* Ni3Pt17C [P-42m]: ML-r²SCAN C_abs/V of a small sphere in water (400–700 nm) 13.2 μm²/μm³
* Ni15Sn4Ge2 [Cmcm]: ML-r²SCAN C_abs/V of a small sphere in water (400–700 nm) 22.0 μm²/μm³
* La2ZnGa2Ni6B4 [Cm]: ML-r²SCAN C_abs/V of a small sphere in water (400–700 nm) 17.9 μm²/μm³
* Ba2NiPd6 [P-3m1]: ML-r²SCAN C_abs/V of a small sphere in water (400–700 nm) 16.9 μm²/μm³
* TaVCrRu [P4mm]: ML-r²SCAN C_abs/V of a small sphere in water (400–700 nm) 8.04 μm²/μm³
* ErAl2GaNi [I4/mmm]: ML-r²SCAN C_abs/V of a small sphere in water (400–700 nm) 13.0 μm²/μm³
* NiPtSn4 [P4/mmm]: ML-r²SCAN C_abs/V of a small sphere in water (400–700 nm) 13.0 μm²/μm³
* Sc11TaTi2C6N7 [Cm]: ML-r²SCAN C_abs/V of a small sphere in water (400–700 nm) 11.5 μm²/μm³
* SrMg4Zn8Ga7Ni6 [R-3m]: ML-r²SCAN C_abs/V of a small sphere in water (400–700 nm) 13.3 μm²/μm³
* MgGa7Co6Rh2Au [Immm]: ML-r²SCAN C_abs/V of a small sphere in water (400–700 nm) 16.3 μm²/μm³
* MnScB12 [P4/mmm]: ML-r²SCAN C_abs/V of a small sphere in water (400–700 nm) 11.7 μm²/μm³
* Ti3Zn2Ni3Sn3Ir [Amm2]: ML-r²SCAN C_abs/V of a small sphere in water (400–700 nm) 11.0 μm²/μm³
* Nb5Al6CuPt25 [I4/mmm]: ML-r²SCAN C_abs/V of a small sphere in water (400–700 nm) 9.5 μm²/μm³
* Ba5Mg4Sc4Au8 [Cmmm]: ML-r²SCAN C_abs/V of a small sphere in water (400–700 nm) 32.1 μm²/μm³
* La3Ni2CuZn3 [P-62m]: ML-r²SCAN C_abs/V of a small sphere in water (400–700 nm) 17.1 μm²/μm³
* Hf4CSe2N [P-3m1]: ML-r²SCAN C_abs/V of a small sphere in water (400–700 nm) 19.2 μm²/μm³